{"formula": "amorphous lanthanum zirconium hafnium oxide (La₀.₃₆Zr₀.₃₄Hf₀.₃O₁.₈₂)", "xc": "ML-r²SCAN+rVV10", "remark": "a learned potential made the glass", "⟨CN_cation⟩": 6.6}